Calculated results with some random noise added

According to approximate r2SCAN, the interstitial N atom [-3] in Al2O3 (space group R-3c) (corundum) has an energy barrier for diffusion (excluding formation) (in all three dimensions) of 2.53 eV.